Estimated by a model fitted to DFT

orthorhombic Na2PtO2(011) with a rhombohedral ScAlCO(01-12) overlayer | surrogate r2SCAN+rVV10 | interfacial work of separation 1.2 J m⁻²
Fm-3m Ca(100) on P-3m1 SrMg2Sb2(0001) | surrogate r2SCAN+rVV10 (remark: this method failed a lab check: work of separation) | interfacial work of separation 1 J m⁻²
tetragonal AgAuF4(100) with a cubic Pd3Sn(100) overlayer | surrogate r2SCAN+rVV10 (remark: this method failed a lab check: work of separation) | interfacial work of separation 1.2 J m⁻²
cubic PdCu3(111) with a fcc Rh(111) overlayer | surrogate r2SCAN+rVV10 | interfacial work of separation 4.3 J m⁻²